Calculated results with some random noise added

When S on O's site next to interstitial F in monoclinic HfO2 [P21/c] is calculated with approximate HSE06 (remark: S_O–F_i can rearrange into a lower defect; F_i can rearrange into a lower defect), the complex binding energy for S_{O}^0 + F_{i}^1- → (S_{O}–F_{i})^1- (> 0 is attractive) is 0.89 eV.
We ran approximate HSE06 on the yttrium-hafnium pair (Y_{Zr}–Hf_{Zr}) in m-zirconia and found that its complex binding energy for neutral pair from neutral constituents (> 0 is attractive) is -0.04 eV.
We ran approximate HSE06 on the hydrogen-calcium pair (H_{i}–Ca_{Ga}) in β-gallium oxide [C2/m, no. 12] and found that its complex binding energy for Ca_{Ga}^1- + H_{i}^1+ → (Ca_{Ga}–H_{i})^0 (> 0 is attractive) is 0.68 eV.